These calculated values have been blurred a little, so none is exact.

Estimated binding energy of the complex (neutral defects, energy released on pairing) for the Sn_Ge–v_Ge pair in zinc-blende SiGe (an ordered alloy) (remark: Sn_Ge–v_Ge(0) can rearrange into a lower defect; Sn_Ge(0) can rearrange into a lower defect; v_Ge(0) can rearrange into a lower defect) (approximate HSE06): about 0.54 eV.
For reference, the approximate HSE06 (0/−) level's depth below the conduction band minimum for the Li_Ga–Si_Ga pair in monoclinic gallium oxide is 2.96 eV.
Q: What is the approximate HSE06 + SOC segregation energy with respect to a bulk site for B for Ge in the film (site 1, with 5 Ti and 1 Ge as neighbours) at a contact of amorphous Ti0.50(Si,Ge)0.50 on Si0.5Ge0.5, sample 13? A: about -0.24 eV.
Checked the approximate HSE06 binding energy of the complex (neutral defects, energy released on pairing) for the Sc_Hf–Ta_Hf pair in o-hafnium oxide (Pca2_1) and got about 4.35 eV.
Estimated ΔE_c (BiBrTe relative to BiOBr) for the 2D heterostructure BiBrTe/BiOBr (approximate r²SCAN+rVV10 with HSE06 band edges): 0.9 eV.
With approximate r²SCAN+rVV10, the interfacial work of separation for Au(001) on Ti2N(111) (anti-rutile structure) (remark: this method failed its lab check) is 3.00 J/m^2.
Approximate HSE06 + SOC | the Al0.375Ga0.625As0.4375P0.5625–Al0.75Ga0.25As0.375P0.625 heterointerface, (001) orientation, at the in-plane lattice constant of GaAs | ΔE_c (Al0.75Ga0.25As0.375P0.625 relative to Al0.375Ga0.625As0.4375P0.5625) | about -0.51 eV
The approximate HSE06 substitutional impurity energy in the bulk of the silicon, referenced to the principal interfacial site for the Si0.75Ge0.25/Si(110) heterostructure with an interfacial Ge or Si atom replaced by B (1.19×10¹⁴ per cm²) (remark: the alloy is an ordered stand-in) is about 0.15 eV.
Question: For Sn in place of Ge at the interface of GaAs on Ge(001) (1.55×10¹⁴ per cm²), what is the shift in band alignment of GaAs with respect to germanium in approximate r2SCAN? Answer: about 0.0 eV.
Based on approximate r²SCAN+rVV10 with HSE06 band edges, the ΔE_v (RbTmS2 relative to CsGeI3) for CsGeI3(11-20) covered by RbTmS2(10-14) (remark: 4f levels left out) is estimated at 0.16 eV.
At the approximate dielectric-dependent hybrid + SOC level, the ΔE_v (NaTa0.5Nb0.5O3 relative to La0.5Bi0.5InO3) for the NaNb0.5Ta0.5O3–Bi0.5La0.5InO3 heterointerface, (001) orientation, at the in-plane lattice constant of BaTiO3 is -0.61 eV.
Checked the approximate r2SCAN E(Ge site, 4th atomic layer of Ge) − E(main interface site) for Se in place of Ge at the interface of GaAs on Ge(110) (1.46×10¹⁴ per cm²) and got about 0.28 eV.
The approximate r²SCAN (Ansatz, on VASP's structure) number for the change in electron Schottky barrier height of Si-site Ga at the junction of amorphous Ni0.50(Si,Ge)0.50 with Si0.5Ge0.5 (sample no. 1, layer 3, site no. 1, local environment: 2 Ge, 2 Si) is 0.44 eV.
Approximate r2SCAN migration barrier in the (0 0 1) plane for diffusion of interstitial silicon in corundum alumina (q=0): 2.2 eV.
Turning to the In0.5Al0.5As/In0.5Ga0.5As(001) heterostructure with an interfacial As atom replaced by S (0.72×10¹⁴ per cm²), the approximate r2SCAN ΔE_seg (In0.5Ga0.5As bulk → interface) amounts to 0.10 eV.
The approximate r²SCAN+rVV10 interfacial work of separation for Li(111)/MgB4(100) (remark: this method failed a lab check: work of separation) is about 2.14 J/m^2.
For reference, the approximate r²SCAN+rVV10 with HSE06 band edges ΔE_v (MoTeSe relative to SnS) for the 2D heterostructure SnS/MoTeSe (remark: this method failed a lab check: barrier for holes) is about -0.41 eV.
Next is the Ti_Al–Zr_Al pair in α-alumina, where approximate r2SCAN puts the binding energy of the complex ((Ti_Al–Zr_Al)•• formed from Ti_Al• + Zr_Al•, energy released on pairing) at -0.98 eV.
